Values estimated by a neural network for materials that may not exist.

Ga<sub>3</sub>Sn<sub>6</sub>PdRh<sub>7</sub> (space group Im-3m, #229) was studied in ML-DFT (r2SCAN), where its modulus of rigidity (G) equals 54 GPa.

Within ML-DFT (r2SCAN), Ca<sub>2</sub>Mg<sub>10</sub>InCu<sub>2</sub>Ir<sub>2</sub>(1 0 1) (space group P2<sub>1</sub>, #4) is found to have a WF of 3.4 eV.